ML-r2SCAN+rVV10 gives a KO(110) (Cmce)/Ba2TiO4(001) (P2_1/c) junction (remark: this method failed a lab check) a work of interfacial separation of 0.8 J/m².

ML-r²SCAN gives rhombohedral Ca3MgMnCo3O8 (R-3m) (at T = 300 K) a kL (no isotope scattering) of 7 W/mK.

ML-DD-RSH-CAM gives a K-site vacancy (VK) in monoclinic K2Mg6Si4O15 (P2/c) (remark: further charges may be stable) a trap level Et − Ev (0/-) of 2.3 eV.

ML-r²SCAN predicts that CoP metallic glass (atomic ratio Co:P = 66:34) (remark: a learned potential made the glass) has an energy of formation ΔEf of -0.3 eV per atom.

ML-r2SCAN+U predicts that Na6CoCl8 (Fm-3m) has a predicted energy gap of 3.5 eV.

ML-HSE06 on a learned potential's paths predicts that interstitial Ag diffusion in hexagonal La3AgGeTe7 (P6_3) (ion charge: 1, path: the easiest) has a migration barrier of 0.3 eV.

ML-r²SCAN gives the (01-1) surface of Sc3V6Te3MoSe17 (P-1) a surface energy of 0.2 J/m².

ML-HSE06 predicts that orthorhombic Gd2TaO5 (Ibam) has a static k value of 19.

ML-HSE06 predicts that monoclinic SrCuVTe3 (P2_1/m) has a predicted energy gap of 0.0 eV.

ML-HSE06 gives substitutional Bi on the Pb site (BiPb) in palmierite (K2Pb(SO4)2) (remark: further charges may be stable) a trap level Et − Ev (+/0) of 4.2 eV.

ML-r²SCAN gives Mg3Zn2Ga2 (Immm) a formation energy of -0.1 eV per atom.

ML-r²SCAN predicts that MgFe4Sb2 (P42/mnm) has a resistivity ρ at 300 K of 54 μΩ-cm.